Machine-learning estimates (not calculations)

1. Co2PdZn9 (space group P4/mmm): ML-r²SCAN imaginary part of the interband dielectric function at 1.25 eV 31